Estimates, from a fitted model

For each compound: ML-estimated volume per atom [Å^3]; ML-estimated formation enthalpy per atom [eV/at.]
TaPr2NaO6 (P21/c): 13.7 -3.3
GdFe4Ni3O12 (Im-3): 9.9 -1.8
C8H2Br4Ag2O6Pb: 16.8 -0.51
Ti5Ga2.09Ge0.91 (P63/mcm): 16.5 -0.53
Cu2ZnSr2P2O2: 16.0 -1.5
Pd2Ge: 14.7 -0.55
Pd3Rb4Cl10: 29 -1.5
O7H12N3K: 9.1 -0.79
Pt5Gd: 17.6 -0.58
Na3AsSe4: 25 -0.8
TlNdP2O6: 15.1 -2.7
V2.94Nb0.06Ga: 14.2 -0.24
Br3CsYb: 37 -2.2
Sb2SI2O (Pnma): 28 -0.62
K3Be0.8Cu0.2F5: 16.1 -3.1
Pd2Pt5: 14.9 -0.01
CaC2PHgO6: 14.4 -1.9
VSPbO5F: 13.1 -2.0
Sc8Co5: 18.2 -0.32
Ni3Mg: 12.4 -0.16
V2Cs3Cl9: 29 -1.9
Os0.05Ru0.95: 13.6 0.01
SnCu10As3: 14.1 -0.04
Cs2.9Rb0.1Sb2N3O9F6 (C2/c): 17.4 -1.5
TlTe2: 33 -0.16
CuY0.2In0.8Te2: 29 -0.45
Ca4Cs7P45: 27 -0.42
C12H3BO12W4: 13.9 -0.8
CoNa2F4: 12.3 -2.7
Hg2Na2Te3O12: 13.1 -1.2
MnC2F8: 13.3 -2.1
Nd3H2Pb: 23 -0.73